Approximate values from a learned model for materials that may not exist:

AlB12C6N10 in Amm2, orthorhombic
functional: ML-HSE
estimated band-gap energy: 1.29 eV

Gd2Te4O11 in C2/c, monoclinic
functional: ML-r²SCAN
electron band mass: 2.57 m_0

Hf-Ga-O glass (cation ratio Hf:Ga = 89:11)
functional: ML-r2SCAN+rVV10
remark: a learned potential made the glass
elastic modulus: 148 GPa

BaCa2MgIn4 in R-3m
functional: ML-r²SCAN
ħω_p: 3.51 eV

amorphous Zn1O0.86N0.1 on SiGe
functional: ML-r2SCAN with hybrid band edges
remark: a learned potential made the glass; this method failed a lab check
electron injection barrier: -0.56 eV

(130) BaYNaTe3 surface in Cmcm, orthorhombic, from the bulk band edges
functional: ML-r2SCAN+rVV10
VBM depth below vacuum: 4.44 eV

P42/mnm MgF2 (110) on top of P-4m2 Ga2AsP (112) [zincblende (110)]
functional: ML-r2SCAN+rVV10 with HSE06 band edges
valence-band edge of the film above that of the substrate: -6.33 eV

(100) SnSe2 surface in Ibam, orthorhombic, from the bulk band edges
functional: ML-HSE
VBM depth below vacuum: 6.50 eV

amorphous Co72Ga20Si8 oxide
functional: ML-r2SCAN with HSE06's shift
remark: a learned potential made the glass; this method failed a lab check
estimated Tauc band gap: 3.81 eV

Sc5Sn3 in contact with 3C-SiC (100)
functional: ML-r²SCAN
interfacial energy γ: 1.64 J/m^2

Sr4As2Se in Fd-3m, at 300 K
functional: ML-r2SCAN+rVV10
isotopically pure lattice thermal conductivity: 2.60 W/mK

SrFeRhC2 in I-4m2, tetragonal
functional: ML-r²SCAN
G-modulus: 53 GPa

P63/mmc WS2 (0001) on top of Pca21 HfO2 (100)
functional: ML-r2SCAN+rVV10 with HSE06 band edges
valence-band edge of the film above that of the substrate: 3.08 eV

Mg12Zn2In3AsAu6 in P2/m
functional: ML-r²SCAN
orientation-averaged linear expansion coefficient α(300 K): 19.5 ppm/°C

a-Na0.52Si0.41B0.07O1.185
functional: ML-r2SCAN+rVV10
remark: a learned potential made the glass
elastic modulus: 45.2 GPa

PdGeSeO2 in C2/m, monoclinic, T = 300 K
functional: ML-r2SCAN+rVV10
isotopically pure lattice thermal conductivity: 15.7 W/mK

P4mm BaTiO3 (110) on top of P21/c Bi2O3 (010)
functional: ML-r2SCAN+rVV10 with HSE06 band edges
valence-band edge of the film above that of the substrate: -0.94 eV

FrAg2As2Se6 in P-1
functional: ML-r2SCAN+rVV10
formation energy from the elements: -0.28 eV/atom

BaCaSnN2 in C2/m, monoclinic
functional: ML-r²SCAN
remark: without LO-TO splitting
ω_max(Γ): 610 cm⁻¹

ScNi3 in Pmmn, orthorhombic, interchange of one Sc atom and one Ni atom, charge: 0
functional: ML-r²SCAN
defect formation energy E_form of a closely spaced antisite pair: 1.82 eV

SrCa2BiN3 in Imm2, orthorhombic, V_N (q = 0), N-rich growth conditions
functional: ML-r²SCAN
formation energy E_f: 0.33 eV

In2TeS2 in I41md, tetragonal
functional: ML-G0W0 with spin-orbit coupling
estimated band-gap energy: 2.91 eV

amorphous boron magnesium silicon oxynitride (Mg/(B+Mg+Si) = 0.28, Si/(B+Mg+Si) = 0.06, N/(N+O) = 0.2)
functional: ML-r2SCAN+rVV10
remark: a learned potential made the glass
elastic modulus: 75 GPa

FeGa2Te4 in I-4, tetragonal
functional: ML-r2SCAN+rVV10
electron band mass: 1.82 m_0

a-Al0.12Ge0.27S0.61
functional: an ML model of a learned potential
dens.: 2.81 g/cm^3

W5GePt2 in I4/mcm, tetragonal
functional: ML-r²SCAN
K_0: 297 GPa

CaSiP2 in P41212, tetragonal, Bi_Si
functional: an ML model of the study of a defect (r2SCAN, against HSE06's band edges)
remark: further charges may be stable
mid-gap defect formation energy in the most favourable chemical-potential limit: 1.79 eV

(102) Cr2SeO6 surface in P42/mnm, tetragonal
functional: ML-r²SCAN
surface formation energy: 1.33 J/m^2

V3Si on GaSb(110)
functional: ML-r²SCAN
interfacial energy γ: 1.15 J/m^2

(111) SrY2O4 surface in Fd-3m, cubic, from the bulk band edges
functional: ML-r²SCAN
VBM depth below vacuum: 2.80 eV

B-terminated Ta2B (001)–Fe (110) interface
functional: ML-r2SCAN+rVV10
remark: this method failed a lab check
ideal work of separation: 4.95 J/m^2

corundum-type Rh2O3, rhodium vacancy (V_Rh) diffusion, ion charge: 3, path: the easiest
functional: ML-HSE06 on a learned potential's paths
migration barrier E_m: 2.44 eV